Machine-learning estimates, not calculations

diamond cubic Si (Fd-3m), B on Si's site next to interstitial N
functional: ML-predicted HSE06 hybrid DFT
binding energy of the complex (energy released on pairing) for Fermi energy at mid-gap: 1.16 eV

monoclinic HfO2 (P21/c), W on Hf's site next to interstitial Fe
functional: surrogate HSE06 hybrid DFT
binding energy of the complex (energy released on pairing) for (W_Hf-Fe_i)•• from W_Hf• + Fe_i•: 0.15 eV

θ-Al2O3 (#12), F_i–Zr_Al
functional: estimated HSE06 hybrid DFT
binding energy of the complex (energy released on pairing) for Fermi energy at mid-gap: 1.29 eV

HfZrO4 (Pc), Ga on Hf's site next to La on Hf's site, an ordered alloy
functional: surrogate HSE06 hybrid DFT
binding energy of the complex (energy released on pairing) for (Ga_Hf-La_Hf)• from Ga_Hf× + La_Hf•: 1.16 eV

MgO (#225), N interstitial migration, rock-salt, charge state +3
functional: estimated HSE06 hybrid DFT
migration barrier: 1.37 eV

baddeleyite (O2Zr), Mn_i–S_O
functional: ML-predicted HSE06 hybrid DFT
remark: shallow levels aren't counted
(8+/7+) defect level above the top of the valence band: 0.61 eV

AlN (P63mc), C migration by the interstitial mechanism, wurtzite, charge +4
functional: estimated HSE06 hybrid DFT
migration barrier: 2.04 eV

2H-Se2W (#194), Ga_W–F_Se
functional: ML-predicted HSE06 hybrid DFT
remark: shallow levels aren't counted
(0/−) defect level below the bottom of the conduction band: 1.37 eV

ZrSiO4 (I41/amd), In migration by the interstitial mechanism, zircon-type, charge +1
functional: ML-estimated r2SCAN meta-GGA
migration barrier: 0.16 eV

alpha-quartz O2Si (#154), Lu_Si–Lu_Si
functional: surrogate HSE06 hybrid DFT
binding energy of the complex (energy released on pairing) for (Lu_Si-Lu_Si)× from Lu_Si× + Lu_Si×: 1.07 eV

HfSiO4 (I41/amd), Na on Si's site next to interstitial vanadium (V, which isn't a vacancy)
functional: ML-HSE06 hybrid DFT
remark: shallow levels aren't counted
(3−/4−) defect level above the top of the valence band: 7.05 eV

4H-CSi (#186), C_i–F_C
functional: ML-estimated HSE06 hybrid DFT
remark: shallow levels aren't counted
(+/0) defect level above the top of the valence band: 2.19 eV

rutile O2Ti (#136), W_Ti–Al_Ti
functional: ML-estimated HSE06 hybrid DFT
binding energy of the complex (energy released on pairing) for Fermi energy at mid-gap: 0.19 eV

TeZn (#216), Cu_i–In_Zn
functional: ML-HSE06 hybrid DFT
remark: shallow levels aren't counted
(2+/0) defect level above the top of the valence band: 1.54 eV

zinc-blende AsGa, Ti_Ga–Al_Ga
functional: surrogate HSE06 hybrid DFT
binding energy of the complex (energy released on pairing) for neutral defects: -0.01 eV

wurtzite GaN (P63mc), Hf on Ga's site next to Sn on Ga's site
functional: ML-HSE06 hybrid DFT
binding energy of the complex (energy released on pairing) for Fermi energy at mid-gap: -0.45 eV

zinc-blende CdTe, F_i–V_Te
functional: surrogate HSE06 hybrid DFT
remark: shallow levels aren't counted
(+/−) defect level below the bottom of the conduction band: 0.15 eV

β-Ga2O3 (#12), Zn_Ga–Br_O
functional: ML-estimated HSE06 hybrid DFT
binding energy of the complex (energy released on pairing) for (Br_O-Zn_Ga)× from Br_O• + Zn_Ga′: 0.89 eV

rutile SnO2 (P42/mnm), S on O's site next to Zr on Sn's site
functional: ML-predicted HSE06 hybrid DFT
binding energy of the complex (energy released on pairing) for (S_O-Zr_Sn)× from S_O× + Zr_Sn×: -0.09 eV

O3Y2 (#206), Ni interstitial migration, bixbyite, charge state +1
functional: ML-estimated HSE06 hybrid DFT
migration barrier: 0.86 eV

N4Si3 (#176), Ti interstitial migration, β-phase, charge state +1
functional: estimated r2SCAN meta-GGA
migration barrier: 0.89 eV

wurtzite OZn (#186), Y_Zn–Cu_Zn
functional: ML-HSE06 hybrid DFT
binding energy of the complex (energy released on pairing) for (Cu_Zn-Y_Zn)× from Cu_Zn× + Y_Zn• + e⁻: 0.41 eV

rutile GeO2 (P42/mnm), Zn on Ge's site next to interstitial Co
functional: ML-HSE06 hybrid DFT
binding energy of the complex (energy released on pairing) for neutral defects: 6.37 eV

A-type La2O3, C_i–P_La
functional: ML-HSE06 hybrid DFT
remark: shallow levels aren't counted
(0/2−) defect level above the top of the valence band: 3.95 eV